1. amorphous Lu43C30Zn27 oxynitride with 70% N: ML-r²SCAN+rVV10 (remark: a learned potential made the glass) density 7.48 g/cm³
2. amorphous Bi26.2Al19O28.5N26.3: ML-r²SCAN+rVV10 (remark: a learned potential made the glass) density 6.56 g/cm³
3. amorphous P-Ti-La-O (cation ratio P:Ti:La = 64:28:8): ML-r²SCAN+rVV10 (remark: a learned potential made the glass) density 3.17 g/cm³
4. amorphous Se-W (26 at.% W, balance Se): ML-r²SCAN+rVV10 (remark: a learned potential made the glass) density 6.18 g/cm³
5. amorphous La-Te-O (cation ratio La:Te = 73:27): ML-r²SCAN+rVV10 (remark: a learned potential made the glass) density 5.98 g/cm³
6. amorphous Si-Ti-Sc-O (cation ratio Si:Ti:Sc = 54:24:22): ML-r²SCAN+rVV10 (remark: a learned potential made the glass) density 2.90 g/cm³
7. amorphous Te-Ta-Si-Bi-O (cation ratio Te:Ta:Si:Bi = 37:34:15:14): ML-r²SCAN+rVV10 (remark: a learned potential made the glass) density 6.21 g/cm³
8. Fe-P-Hf glass (13 at.% P and 6 at.% Hf, balance Fe): ML-r2SCAN (remark: a learned potential made the glass) density 7.98 g/cm³
9. amorphous Zr73Mo27 oxide: ML-r²SCAN+rVV10 (remark: a learned potential made the glass) density 5.48 g/cm³
10. amorphous Si-Te-Ge (36 at.% Te and 24 at.% Ge, balance Si): ML-r²SCAN+rVV10 (remark: a learned potential made the glass) density 4.42 g/cm³
11. amorphous Sc64Si22Zr14 oxide: ML-r²SCAN+rVV10 (remark: a learned potential made the glass) density 3.77 g/cm³
12. amorphous Co40Al30Si30 oxide: ML-r²SCAN+rVV10 (remark: a learned potential made the glass) density 3.49 g/cm³
13. amorphous Hf71Cu29 oxide: ML-r²SCAN+rVV10 (remark: a learned potential made the glass) density 8.84 g/cm³
14. amorphous S-Sr-Te (38 at.% Sr and 18 at.% Te, balance S): ML-r²SCAN+rVV10 (remark: a learned potential made the glass) density 4.33 g/cm³
15. amorphous Ta63Zr37 oxide: ML-r²SCAN+rVV10 (remark: a learned potential made the glass) density 7.00 g/cm³
16. amorphous Mg85Na15 oxide: ML-r²SCAN+rVV10 (remark: a learned potential made the glass) density 2.80 g/cm³
17. amorphous P-N (22 at.% N, balance P): ML-r2SCAN (remark: a learned potential made the glass) density 2.96 g/cm³
18. amorphous La44Si21Hf20Mo15 oxide: ML-r²SCAN+rVV10 (remark: a learned potential made the glass) density 6.03 g/cm³
19. amorphous Hf-Ta-Si-O (cation ratio Hf:Ta:Si = 62:34:4): ML-r²SCAN+rVV10 (remark: a learned potential made the glass) density 8.59 g/cm³
20. amorphous Al-Sr-Si-O (cation ratio Al:Sr:Si = 78:19:3): ML-r²SCAN+rVV10 (remark: a learned potential made the glass) density 3.32 g/cm³
21. Zr-Mo-W glass (11 at.% Mo and 7 at.% W, balance Zr): ML-r2SCAN (remark: a learned potential made the glass) density 7.46 g/cm³
22. amorphous Te-Se-S-Ge (33 at.% Se, 16 at.% S and 14 at.% Ge, balance Te): ML-r²SCAN+rVV10 (remark: a learned potential made the glass) density 4.58 g/cm³
23. amorphous As89Ca11 oxide: ML-r²SCAN+rVV10 (remark: a learned potential made the glass) density 4.06 g/cm³
24. amorphous Nb-B-Fe (42 at.% B and 14 at.% Fe, balance Nb): ML-r2SCAN (remark: a learned potential made the glass) density 7.36 g/cm³
25. amorphous Si60B29Y11 oxide: ML-r²SCAN+rVV10 (remark: a learned potential made the glass) density 2.49 g/cm³
26. Au-B-Zr glass (24 at.% B and 20 at.% Zr, balance Au): ML-r2SCAN (remark: a learned potential made the glass) density 13.03 g/cm³
27. amorphous Ge-S-P-Sb (34 at.% S, 12 at.% P and 6 at.% Sb, balance Ge): ML-r²SCAN+rVV10 (remark: a learned potential made the glass) density 4.02 g/cm³
28. amorphous Ta-Ga-O (cation ratio Ta:Ga = 71:29): ML-r²SCAN+rVV10 (remark: a learned potential made the glass) density 6.90 g/cm³
29. amorphous N-Ge-Ti (25 at.% Ge and 22 at.% Ti, balance N): ML-r2SCAN (remark: a learned potential made the glass) density 4.57 g/cm³
30. amorphous Al34.1Y7.2Si3.6O27.6N27.6: ML-r²SCAN+rVV10 (remark: a learned potential made the glass) density 3.51 g/cm³
31. amorphous (Sn0.59Ge0.29Hf0.12)O2: ML-r²SCAN+rVV10 (remark: a learned potential made the glass) density 6.26 g/cm³
32. amorphous Ge-Te-S (35 at.% Te and 8 at.% S, balance Ge): ML-r²SCAN+rVV10 (remark: a learned potential made the glass) density 5.25 g/cm³